BaHgSiO<sub>4</sub> (Ama2) by ML-r2SCAN+rVV10 shifted to the HSE06 gap => photon energy hν at the 10 per micron onset of direct absorption 4.87 eV
Gd<sub>4</sub>Mg<sub>2</sub>Ga<sub>9</sub>Ge<sub>4</sub>Au<sub>8</sub> (Imm2) by ML-r2SCAN => lowest Drude plasma frequency 2.05 eV
Mg<sub>8</sub>In<sub>4</sub>BrCl<sub>3</sub>O<sub>12</sub> (P4/nmm) by ML-HSE06 => optical refractive index 1.83
Y<sub>2</sub>(Cl<sub>2</sub>O<sub>6</sub>)(ClO<sub>3</sub>)<sub>4</sub> (R3c) by ML-r2SCAN shifted to the HSE06 gap => theoretical maximum power conversion efficiency of a 0.5 μm thick solar cell from direct absorption 0.0 %
Zr<sub>5</sub>Fe<sub>2</sub>Cu (I4/mcm) by ML-r2SCAN => maximum ρλ over the transport axes 26.1 ×10⁻¹⁶ Ω m²
KCa<sub>2</sub>NbO<sub>4</sub>(O<sub>2</sub>) (Pnma) by ML-r2SCAN => average volume per atom 14.7 Å³/atom
Sn<sub>3</sub>W(AsO<sub>4</sub>)<sub>6</sub> (R3) by ML-r2SCAN => maximum longitudinal piezoelectric voltage coefficient 32 mV m/N
YWO<sub>4</sub>Cl (C2/m) by ML-r2SCAN shifted to the HSE06 gap => optical birefringence (λ → ∞) 0.104
Cr<sub>2</sub>Hf<sub>2</sub>P (I4/mmm) by ML-r2SCAN => energy of the lowest-lying plasmon 19.5 eV
BaSr2GaO4F (Amm2) by ML-r2SCAN => electronic polarizability 15.0 Å³ per formula unit
Cs<sub>8</sub>Rb<sub>4</sub>Y<sub>9</sub>U<sub>3</sub>S<sub>24</sub> (R-3m) by ML-r2SCAN+rVV10 shifted to the HSE06 gap => real part of the complex refractive index at 589 nm 2.12
V<sub>2</sub>CS (R-3m) by ML-r2SCAN => Fermi-surface rms average of v<sub>F</sub> 2.70 ×10⁵ m/s
Ba<sub>3</sub>Sc<sub>6</sub>Nb<sub>2</sub>O<sub>17</sub> (C2/c) by ML-r2SCAN + SOC => r2SCAN+SOC band gap 3.58 eV
LuMgTiS4 (Imma) by ML-r2SCAN => Young's modulus 74 GPa
CsMnP<sub>3</sub>O<sub>9</sub> (Pnma) by ML-r2SCAN+U => electron effective mass m<sub>e</sub>* along the c direction 0.55 m_e
BiZnCAs<sub>2</sub>O<sub>9</sub> (P-1) by ML-r2SCAN shifted to the HSE06 gap => real part of the complex refractive index at 589 nm 1.95
Ca<sub>5</sub>Zn<sub>4</sub> (C2/m) by ML-r2SCAN => R(633 nm) 75.3 %
HfPO4 (Pna21) by ML-r2SCAN+U => net spin moment 0.000 Bohr magnetons per atom
LaRuGe (P4/nmm) by ML-r2SCAN => ferromagnetic stabilization energy relative to the lowest competing magnetic order 1 meV per magnetic atom
MnTaS2 (P-1) by ML-r2SCAN => Pugh ratio (K/G) 1.73
Ni3Ag (C2/m) by ML-r2SCAN => visible transmittance T<sub>vis</sub> at a film thickness of 10 nm 26.3 %
LaNiP (P63/mmc) by ML-r2SCAN => elastic constant C<sub>33</sub> 160 GPa
C<sub>2</sub>H<sub>8</sub>Cl<sub>6</sub>CuNSc (P2<sub>1</sub>/c) by ML-r2SCAN + SOC => linear spin-splitting coefficient for holes 0.0000 eV Å
V<sub>3</sub>W<sub>6</sub>Cr<sub>2</sub> (C2/m) by ML-r2SCAN => elastic constant C<sub>12</sub> 169 GPa